These calculated values have been blurred a little, so none is exact.

The conduction band discontinuity ΔEc (positive if higher in Al₀.₃₁₂₅Ga₀.₆₈₇₅As) that approximate HSE06 with spin–orbit coupling assigns to the InAlAs (In content 6.25%)/AlGaAs (Al content 31.25%) heterojunction on a (110) GaAs substrate is about 0.11 eV.
[approximate dielectric-dependent hybrid with spin–orbit coupling] The conduction band discontinuity ΔEc (positive if higher in β-Al₀.₂₅Ga₁.₇₅O₃) for β-Al0.5In0.5GaO3/β-Al0.25Ga1.75O3 on β-Ga2O3(010) is 0.5 eV.
At the approximate HSE06 with spin–orbit coupling level, the conduction band discontinuity ΔEc (positive if higher in Al₀.₉₃₇₅Ga₀.₀₆₂₅As) for In0.375Ga0.625P/Al0.9375Ga0.0625As on GaAs(001) is -0.2 eV.
Next is In0.375Al0.625Sb/In0.5625Ga0.4375Sb on InP0.25Sb0.75(001), where approximate HSE06 with spin–orbit coupling puts the conduction band discontinuity ΔEc (positive if higher in In₀.₅₆₂₅Ga₀.₄₃₇₅Sb) at -0.61 eV.
Based on approximate HSE06 with spin–orbit coupling, the conduction band discontinuity ΔEc (positive if higher in In₀.₈₁₂₅Ga₀.₁₈₇₅P) for the InAlAs (In content 50%)/InGaP (In content 81.25%) heterojunction on a (001) InP substrate is estimated at about -0.31 eV.
For the conduction band discontinuity ΔEc (positive if higher in Hg₀.₆₂₅Mg₀.₃₇₅Se₀.₇₅Te₀.₂₅) of the Cd₀.₅Mg₀.₅S₀.₆₂₅Te₀.₃₇₅/Hg₀.₆₂₅Mg₀.₃₇₅Se₀.₇₅Te₀.₂₅ heterojunction on a (001) GaSb substrate, approximate HSE06 with spin–orbit coupling yields about -1.12 eV.
Q: What is the approximate HSE06 with spin–orbit coupling conduction band discontinuity ΔEc (positive if higher in Si₀.₄₀₆₂₅Ge₀.₅₉₃₇₅) for the SiSn (Sn content 9.375%)/SiGe (Ge content 59.375%) heterojunction on a (001) Si₀.₅Ge₀.₅ substrate? A: 0.22 eV.
For the conduction band discontinuity ΔEc (positive if higher in β-Ga₂O₃) for the β-AlGaO₃/β-Ga₂O₃ heterojunction on a (2̄01) β-Al₀.₅Ga₁.₅O₃ substrate, the approximate dielectric-dependent hybrid with spin–orbit coupling value is about -1.06 eV.
What does approximate HSE06 with spin–orbit coupling give for the conduction band discontinuity ΔEc (positive if higher in In₀.₁₂₅Al₀.₈₇₅N) of the AlGaN (Al content 25%)/InAlN (In content 12.5%) heterojunction on a (0001) ZnO substrate? 0.5 eV.
For Si0.25Ge0.75/Ge0.96875Sn0.03125 on Si0.25Ge0.75(001), the conduction band discontinuity ΔEc (positive if higher in Ge₀.₉₆₈₇₅Sn₀.₀₃₁₂₅) expected from approximate HSE06 with spin–orbit coupling is 0.04 eV.
